Surrogate-model predictions

At the surrogate DFT-HSE06 level, Ti on Hf's site next to interstitial K in monoclinic HfO2 (P21/c) shows an E_bind (Ti_{Hf}′′ + K_{i}^{•} -> (Ti_{Hf}-K_{i})′, positive means attraction) of 1.14 eV.